Estimates, from a fitted model

For each compound: ML-estimated bandgap [electron-volts]; ML-estimated energy of formation [eV per atom]; ML-estimated volume per atom [Å³]; ML-estimated thermal conductivity [W/mK]; ML-estimated highest phonon frequency [cm⁻¹]
ScGa0.08B65.92: 1.1, -0.13, 7.6, 52, 1174
Ag2Hg2S3: 1.9, -0.18, 22, 0.389, 362
AlBi0.15Sb0.85O4: 4.1, -2.35, 10.3, 19.9, 856
CaPb0.94Ba0.06O3 (Pnma, no. 62): 2.2, -2.04, 13.7, 1.83, 623
Tl4CoI6: 2.4, -0.55, 38, 0.374, 147
SnCl4: 4.6, -1.07, 32, 1.25, 402
Tl0.9Cu0.1Se: 0.9, -0.29, 29, 0.395, 214
Cu0.4Ag0.6I: 2.9, -0.34, 31, 0.363, 139
Cd0.4Cu0.6O: 1.4, -0.95, 11.7, 4.40, 582
Sr2Zn0.92Co0.08TeO6 (C2/m, no. 12): 3.8, -2.34, 12.5, 2.33, 757
La0.99Nd0.01Cl3: 6.9, -2.80, 27, 1.31, 226
Mg0.06Zn0.94Te2: 1.1, -0.39, 29, 1.26, 218
Nd2Mo0.02Ir1.98O7: 0.09, -2.29, 12.4, 3.47, 651
C6N23Na5P8: 5.1, -0.37, 13.1, 5.1, 2143
Pr2TiZnO6: 3.3, -3.28, 12.2, 2.49, 702
Na3GeTe3: 1.9, -0.79, 31, 0.72, 239
Al0.45Cd0.3Sb0.7Te0.55: 1.1, -0.34, 30, 1.52, 310
Ge2K2S8Zn3: 3.2, -0.96, 24, 1.45, 442
Eu0.85Sm0.15Ir4In2Ge4: 0.25, -0.55, 18.7, 2.85, 315
Nd0.95La0.05ClO: 4.7, -3.49, 18.5, 2.47, 475
K2.82Rb0.18GeTe3 (C2/m, no. 12): 1.9, -0.94, 38, 0.67, 231
Ag0.25Li1.75CuO2: 1.6, -1.47, 10.1, 3.20, 677
RbZn2Bi0.4B0.6Br2O3: 4.5, -1.80, 24, 1.13, 1086
ZnRb2S2: 4.0, -1.28, 29, 1.21, 322